{"formula": "FeSc2TaS6", "sg": "P31m", "xc": "ML-r²SCAN", "shear modulus μ [GPa]": 30.8}
{"formula": "MgNi4Ga", "sg": "F-43m", "xc": "ML-r²SCAN", "shear modulus μ [GPa]": 62}
{"formula": "Cs2NaYBr6", "sg": "P2_1/c", "xc": "ML-r2SCAN+D4", "shear modulus μ [GPa]": 8.8}
{"formula": "Ti3Hg2C2", "sg": "R-3m", "xc": "ML-r²SCAN", "shear modulus μ [GPa]": 72}